| crystal | space group | method | K_0 [GPa] |
|---|---|---|---|
| BeTaN2 | P63mc | ML-LDA | 293 |
| Hf2AlBe6 | P6/mmm | ML-r²SCAN | 132 |
| Ca2MnCu3Ga4 | P-4m2 | ML-r²SCAN | 75 |
| KC8 | P6222 | ML-r2SCAN+rVV10 | 114 |
| Mg6ZnAg | P4/mmm | ML-r²SCAN | 48.5 |
| Sr2Fe2Ag5Ge5Pd2 | P-1 | ML-r²SCAN | 83 |
| BaScAgTe2Se | Cmcm | ML-r2SCAN+rVV10 | 47.7 |
| (O6)(Te3O3) | R3 | ML-r2SCAN+rVV10 | 83 |
| SnN2F4 | P-1 | ML-r2SCAN+rVV10 | 17.3 |
| Be5H2Se4 | I-4 | ML-r²SCAN | 69 |
| V2Fe9Si3Ni15Ir4Pt3 | F-43m | ML-r²SCAN | 226 |
| Cs2Ti2HgF14 | P-1 | ML-r2SCAN+rVV10 | 18.3 |